Surrogate-model predictions

{"compound": "3C-SiC", "space_group": "F-43m", "system": "Cd on C's site next to interstitial H", "method": "ML-predicted HSE06", "remark": "shallow levels aren't counted", "transition level above valence band (+2/+1) [eV]": 0.03}
{"compound": "zinc-blende boron monoarsenide", "space_group": "F-43m", "system": "diffusion of B-site Ta via B vacancies, charge state +1", "method": "ML-HSE06", "migration barrier [eV]": 4.05}
{"compound": "HfSiO4 (hafnium(IV) silicate)", "space_group": "I4_1/amd", "system": "complex formed by a W substitutional on Hf and interstitial H", "method": "ML-HSE06", "remark": "shallow levels aren't counted", "transition level above valence band (-2/-3) [eV]": 6.51}
{"compound": "CaF2", "space_group": "Fm-3m", "system": "Sc on Ca's site next to Y on Ca's site", "method": "ML-estimated HSE06", "remark": "shallow levels aren't counted", "transition level below conduction band (+2/+1) [eV]": 1.84}
{"compound": "cubic zinc monosulfide", "system": "complex formed by a C substitutional on Zn and an In substitutional on Zn", "method": "surrogate HSE06", "remark": "shallow levels aren't counted", "transition level above valence band (+1/-1) [eV]": 2.44}
{"compound": "corundum (aluminum(III) oxide)", "system": "complex formed by a P substitutional on O and a missing Al atom", "method": "ML-predicted HSE06", "remark": "shallow levels aren't counted", "transition level above valence band (+2/0) [eV]": 2.65}
{"compound": "C (carbon)", "space_group": "Fd-3m", "system": "complex formed by a substitutional Zn atom and interstitial Cr", "method": "surrogate HSE06", "remark": "shallow levels aren't counted", "transition level above valence band (0/-1) [eV]": 3.7}
{"compound": "BN (boron nitride)", "space_group": "F-43m", "system": "complex formed by an O substitutional on N and a Sn substitutional on B", "method": "ML-predicted HSE06", "remark": "shallow levels aren't counted", "transition level below conduction band (+1/0) [eV]": 2.42}
{"compound": "zinc-blende Si0.5Ge0.5", "system": "complex formed by a Bi substitutional on Si and a C substitutional on Si, ordered alloy", "method": "estimated HSE06", "binding energy (positive if they attract) (between neutral defects) [eV]": 0.25}
{"compound": "monoclinic hafnium(IV) oxide", "system": "complex formed by a Fe substitutional on Hf and a Sr substitutional on Hf", "method": "surrogate HSE06", "binding energy (positive if they attract) (Fe_Hf(+1) + Sr_Hf(+1) → Fe_Hf–Sr_Hf(+2)) [eV]": 0.31}
{"compound": "ZnO", "space_group": "P63mc", "system": "Zr migration by the vacancy mechanism, wurtzite, on Zn's site, paired with a vacancy of Zn, charge -2", "method": "ML-predicted HSE06", "migration barrier [eV]": 1.51}
{"compound": "zircon (ZrSiO4)", "system": "complex formed by a W substitutional on Zr and interstitial Fe", "method": "estimated HSE06", "remark": "shallow levels aren't counted", "transition level above valence band (0/-1) [eV]": 5.33}
{"compound": "quartz (silicon(IV) oxide)", "space_group": "P3_221", "system": "complex formed by an Al substitutional on Si and an Y substitutional on Si", "method": "ML-HSE06", "remark": "shallow levels aren't counted", "transition level below conduction band (-1/-2) [eV]": 4.07}
{"compound": "Si2N2O", "space_group": "Cmc21", "system": "In on Si's site next to interstitial vanadium (V, which isn't a vacancy)", "method": "surrogate HSE06", "remark": "shallow levels aren't counted", "transition level below conduction band (0/-1) [eV]": 1.6}
{"compound": "InGaZnO4 (indium gallium zinc oxide)", "space_group": "P2/m", "system": "complex formed by an As substitutional on In and a Ge substitutional on Zn, ordered alloy", "method": "ML-HSE06", "remark": "shallow levels aren't counted", "transition level above valence band (+4/+2) [eV]": 1.93}
{"compound": "beta-trisilicon tetranitride", "system": "complex formed by a La substitutional on Si and interstitial vanadium", "method": "ML-estimated HSE06", "remark": "shallow levels aren't counted", "transition level above valence band (+1/0) [eV]": 2.94}
{"compound": "cubic aluminium arsenide", "system": "complex formed by a N substitutional on As and an O substitutional on As", "method": "ML-predicted HSE06", "binding energy (positive if they attract) (N_As(0) + O_As(0) → N_As–O_As(0)) [eV]": 0.32}
{"compound": "monoclinic zirconium(IV) oxide", "space_group": "P2_1/c", "system": "complex formed by a Mn substitutional on Zr and interstitial F", "method": "ML-predicted HSE06", "binding energy (positive if they attract) (Mn_Zr(0) + F_i(0) → Mn_Zr–F_i(0)) [eV]": 0.61}
{"compound": "monoclinic gallium sesquioxide", "system": "complex formed by a Mo substitutional on Ga and a missing O atom", "method": "ML-predicted HSE06", "binding energy (positive if they attract) (Fermi level at the host's own trapped hole's level) [eV]": -1.85}
{"compound": "wurtzite GaN", "space_group": "P63mc", "system": "Li on Ga's site next to a vacancy of Ga", "method": "ML-predicted HSE06", "remark": "shallow levels aren't counted", "transition level above valence band (-3/-4) [eV]": 2.61}
{"compound": "hexagonal lanthanum sesquioxide", "space_group": "P-3m1", "system": "diffusion of O-site P via O vacancies, charge state +1", "method": "ML-r2SCAN", "migration barrier [eV]": 1.42}
{"compound": "α-quartz germanium(IV) oxide", "space_group": "P3_121", "system": "complex formed by a Te substitutional on O and an Y substitutional on Ge", "method": "ML-HSE06", "binding energy (positive if they attract) (between neutral defects) [eV]": 2.05}
{"compound": "bromellite (beryllium monoxide)", "system": "complex formed by a Li substitutional on Be and interstitial Cr", "method": "ML-estimated HSE06", "remark": "shallow levels aren't counted", "transition level below conduction band (-2/-3) [eV]": 0.43}
{"compound": "diamond-cubic germanium", "system": "complex formed by a substitutional N atom and a substitutional Zn atom", "method": "ML-estimated HSE06", "binding energy (positive if they attract) (N_Ge(+1) + Zn_Ge(-2) → N_Ge–Zn_Ge(-1)) [eV]": 1.41}